Neural-network predictions for real and hypothetical materials (not first-principles results)

an ML model of an optimally tuned hybrid predicts that InLuF6 (space group #11) has a predicted Eg of 9.93 eV.

ML-HSE06 gives EuCrF6 (space group Fm-3m) a predicted Eg of 2.81 eV.

ML-HSE06 gives Mn4Co2BaO12 (space group #1) a predicted Eg of 3.39 eV.

ML-HSE06 gives GaIn2CrTe2S4 (space group #148) a predicted Eg of 1.41 eV.